Compound, Space group, Case, Theory, Surface formation energy [J m⁻²]
Mg₂SnGeS₄, P2₁, (101) surface plane, ML-r²SCAN+rVV10, 0.48